Estimated by a model fitted to DFT

{"compound": "δ-Ni₂Si(001)/trigonal MgBr₂(0001) interface", "method": "estimated r2SCAN+rVV10", "remark": "this method failed a lab check: work of separation", "W_sep [J m⁻²]": 0.37}
{"compound": "L12 NbRh₃(111)/hexagonal Dy(0001) interface", "method": "estimated r2SCAN+rVV10", "W_sep [J m⁻²]": 3.89}